Estimates for ideal, clean interfaces

crystal, method, remark, work of separation [J/m²]
Im-3m Fe(111) on P6222 NbGe2(10-10), surrogate r2SCAN+rVV10, -, 3.8
P-62m Pd2Ge(11-21) on R-3m TlSbTe2(11-20), surrogate r2SCAN+rVV10, this method failed a lab check: work of separation, 1
fcc Co(110)/hexagonal VB2(10-11), surrogate r2SCAN+rVV10, -, 3.8
orthorhombic Cu3Sn(100)/cubic BP(111)B, surrogate r2SCAN+rVV10, this method failed a lab check: work of separation, 1.8
cubic Ir(100)/rhombohedral KTbS2(0001), surrogate r2SCAN+rVV10, this method failed a lab check: work of separation, 0.6
trigonal Sb2Te(0001)/fergusonite GdNbO4(010), surrogate r2SCAN+rVV10, this method failed a lab check: work of separation, 0.2
tetragonal Sn(101)/CrB-type TaB(010), surrogate r2SCAN+rVV10, -, 3.4
hexagonal CdSe(0001)A/rhombohedral Ge4As2Te7(0001), surrogate r2SCAN+rVV10, -, 0.3
I4/mcm Pt3Ge(101) on Im-3m Ta(100), surrogate r2SCAN+rVV10, -, 4.9
pyrite-type PdAs2(110)/cubic Si(100), surrogate r2SCAN+rVV10, this method failed a lab check: work of separation, 1.9
trigonal HfTe2(0001)/orthorhombic Ba2ZnBi2(110), surrogate r2SCAN+rVV10, this method failed a lab check: work of separation, 0.5
Pb(001) on LaInO3(100) (orthorhombic perovskite structure), surrogate r2SCAN+rVV10, this method failed a lab check: a work of adhesion's change between two substrates, 0.6
cubic Cu3Au(111)/rhombohedral YOF(0001), surrogate r2SCAN+rVV10, this method failed a lab check: work of separation, 0.4
cubic HfRu(110)/cubic CsHgF3(110), surrogate r2SCAN+rVV10, this method failed a lab check: work of separation, 3.4
fluorite-type PrH2(111)/CsCl-type PrCd(110), surrogate r2SCAN+rVV10, -, 1.3
β-Ta2N(0001)/ilmenite-type CaSnO3(0001), surrogate r2SCAN+rVV10, this method failed a lab check: work of separation, 2.5
Pa-3 PdAs2(100) on P-6m2 WN(0001), surrogate r2SCAN+rVV10, -, 3.3
tetragonal BaMoO4(001)/perovskite KMgH3(100), surrogate r2SCAN+rVV10, -, 0.5
cubic SrTl(100)/bcc Nb(100), surrogate r2SCAN+rVV10, -, 2.3
fcc Rh(111)/cubic Mo3Si(111), surrogate r2SCAN+rVV10, -, 5.2
Bi(0001) on ZnO(11−20) (wurtzite structure), surrogate r2SCAN+rVV10, this method failed a lab check: a work of adhesion's change between two substrates, 0.5
Fd-3m LaRu2(111) on P-31m SrSb2O6(11-20), surrogate r2SCAN+rVV10, this method failed a lab check: work of separation, 3.1
tetragonal Bi2O2Se(101)/cubic GeTe(111), surrogate r2SCAN+rVV10, -, 0.4
spinel ZnAl2S4(111)/olivine-type Ca2GeO4(101), surrogate r2SCAN+rVV10, -, 2